ML estimates for real and hypothetical materials.

## Y3Ni4Al4 (space group No. 71)
ML-r2SCAN, quasi-harmonic to first order results
mean linear thermal expansion coefficient at 300 K from r2SCAN: 12 ×10⁻⁶ K⁻¹